Please note that all values here are machine-learned estimates of the indicated method's results, not actual calculations or measurements. Some random noise has been added.

Estimated r²SCAN puts the interfacial work of separation for Ru(0001) on B-terminated NbB2(0001) with 3.4e14 N atoms per square centimetre between them (remark: not checked against measurements) at about 2.68 J/m2.
Checked the estimated r²SCAN best-site segregation energy (interface minus semiconductor interior) for Pd at an interstitial site at the interface that SiGe(001) forms with LuSi (CrB type) (remark: an idealized interface) and got -1.54 eV.
Checked the estimated r²SCAN work of separation (relaxed, with the impurity staying on whichever surface gives the lower energy) for the Ta(110)-on-C54-type TiSi2(010) interface carrying Cl at a dose of 1.0e15 cm^-2 (remark: not checked against measurements) and got 0.1 J/m2.
Estimated HSE | a Ta–Zr defect pair (Ta_Ge–Zr_Si) in zincblende SiGe (an ordered alloy) | binding energy (positive if they attract) (between neutral defects) | 2.24 eV
